Rough figures, taken from calculations and perturbed at random.

For reference, the approximate HSE06 migration energy along [0 0 1] for interstitial Ru (Ruᵢ) diffusion in TiO₂ (P4₂/mnm, rutile, 2+ charge state) (remark: The test that the top is a first-order saddle didn't settle) is about 2.85 eV.
In the approximate r2SCAN description of diffusion of Au-site vanadium via Au vacancies in Au, the max. ETS over solute jumps is about 1.1 eV.
We consider Cu with Y in solid solution (450 K), for which the approximate r2SCAN segregation free energy at grain boundaries (ΔF_seg) is about -1.56 eV.
Method: approximate r²SCAN (VASP, unrelaxed); property: ΦBn shift; structure: Ga for Si in plane 2 (site 2, with 1 Ti and 4 Si as neighbours) at a contact of amorphous Ti0.50Si0.50 on Si, sample 7; value: 0.2 eV.
